1. non-crystalline Al-Ga-Zn-Sn-O (cation ratio Al:Ga:Zn:Sn = 38:31:17:14): ML-r2SCAN (remark: a learned potential made the glass) static k value 11.0